# Neural-network predictions for real and hypothetical materials (not simulated directly)

Calculations on a La₃Cu₄Ge₄(103) slab (space group Immm) with ML-r2SCAN meta-GGA yield a workfunction of 3.50 eV. Calculations on the interface of In₀.₁₂₅Ga₀.₈₇₅As₀.₂₅Sb₀.₇₅ with In₀.₄₃₇₅Al₀.₅₆₂₅As₀.₃₇₅Sb₀.₆₂₅, coherently strained to (001)-oriented InP with ML-HSE06+SOC (remark: this method failed a lab check) yield a valence-band edge of In₀.₁₂₅Ga₀.₈₇₅As₀.₂₅Sb₀.₇₅ above that of In₀.₄₃₇₅Al₀.₅₆₂₅As₀.₃₇₅Sb₀.₆₂₅ of 0.27 eV. With ML-r2SCAN+rVV10 with HSE06 band edges, we obtain for antisite bismuth on the sulfur sublattice (BiS) in RbBiS₂ (space group R3̄m) (growth conditions most conducive to defect formation) (remark: further charges may be stable) a defect formation energy at mid-gap of 1.83 eV. With ML-r2SCAN+rVV10, we obtain for cubic yttrium dihydride (111)/rhombohedral boron subarsenide (0001), coincidence cell 4 (remark: this method failed a lab check) a work of separation of 2.47 J/m2.